Crystal & Functional & Remark & Work of separation (WoS) [J m⁻²] \\
\hline
CuAlO$_2$(01−12) covered by Tl(0001) & ML-r²SCAN+rVV10 & this method failed a lab check & 0.61 \\
Ag(001) on Ta3N5(011) (pseudobrookite structure) & ML-r²SCAN+rVV10 & this method failed a lab check & 1.02 \\